Estimated by a model fitted to DFT

We ran ML-predicted r2SCAN+rVV10 on orthorhombic Te$_2$SO$_7$(010) covered by trigonal Ni$_2$In$_3$(01-11) (remark: this method failed a lab check: work of separation) and found that its interface separation energy is 0.3 J/m².

When cubic Ar(100) covered by α-Mg$_3$Sb$_2$(10-11) is calculated with ML-predicted r2SCAN+rVV10, the interface separation energy is 0.1 J/m².